Approximate values: calculated results with some random noise added.

The entry for vacancy-assisted diffusion of substitutional W on Cu sites in Cu records the approximate r2SCAN Ea for diffusion as 1.95 eV.
Approximate HSE06 puts the E_CBM - E(-/2-) for a complex of an Al-on-Ga substitution and a Li-on-Ga substitution in GaN at about 2.11 eV.
The approximate r2SCAN number for the 3D migration barrier of Zr_i migration in GaP (charge state +1, unpaired electrons: 3) (remark: If the spin changes on the way, to 1 unpaired electrons, the barrier in r2SCAN could be as low as 1.49 eV; If the spin changes on the way, to 1 unpaired electrons, the barrier in HSE06 could be as low as 1.59 eV) is about 2.22 eV.
Using approximate r²SCAN+rVV10, we find that the work of separation without relaxation for the Cd (10-10)/MoSe2 monolayer junction is about 0.7 J/m².
In the approximate r2SCAN description of Al in place of Ge or Si at the interface of Si0.5Ge0.5 on Si(111) (0.65×10¹⁴ per cm²) (remark: the alloy is an ordered stand-in), the segregation energy relative to bulk silicon is about -0.3 eV.
We consider a complex of a Ta-on-Sn substitution and an O vacancy in rutile SnO2, for which the approximate HSE06 E_bind (neutral pair from neutral constituents, energy cost of separating the pair) is about -0.77 eV.
Our approximate r²SCAN+rVV10 with HSE06 band edges estimate of the valence band offset ΔEv (positive if lower in As2Te3) for P4/nmm PbBrF(001) on C2/m As2Te3(100) is about -2.84 eV.
The short answer is that the approximate HSE06 E(2+/0) - E_VBM for a complex of a P substitutional and interstitial H in Si is about 0.47 eV.
In this work, the E_bind (As_C^{•} + Be_C′′ → (As_C-Be_C)′, energy cost of separating the pair) for a complex of an As substitutional and a Be substitutional in cubic diamond (C) at the approximate HSE06 level is 2.42 eV.
For a system consisting of a complex of a Cl-on-O substitution and a S-on-O substitution in beta-Ga2O3 (C2/m), the approximate HSE06 E_bind (neutral pair from neutral constituents, energy cost of separating the pair) is about 0.22 eV.
The value we adopt for the approximate r2SCAN interfacial segregation energy relative to bulk In0.5Al0.5As of substitutional Mg on the Al or In site at the In0.5Al0.5As/InP(001) heterointerface (1.43×10¹⁴ per cm²) is about 0.0 eV.
Estimated interfacial segregation energy relative to bulk GaAs for H as an interstitial at the interface of Al0.25Ga0.75As on GaAs(001) (1.56×10¹⁴ per cm²) (approximate r2SCAN): -0.12 eV.
Q: What is the approximate HSE06 metastable E_CBM - E(3+/2+) for Cl on O's site next to a vacancy of O in wurtzite ZnO (P63mc)? A: 0.7 eV.
